Rough figures, taken from calculations and perturbed at random

{"compound": "Si-I", "system": "extra, interstitial chromium atom beside zinc at a silicon site", "method": "approximate HSE06", "transition level above valence band (0/-1) [eV]": 0.8}